Surrogate-model predictions

Formula & Case & Functional & Reaction energy gain for Mn_Hf(0) + Ta_Hf(+1) → Mn_Hf–Ta_Hf(+1) [eV] \\
\hline
monoclinic HfO2 & complex of manganese on the hafnium site and tantalum replacing a hafnium atom & ML-predicted HSE06 & 0.09 \\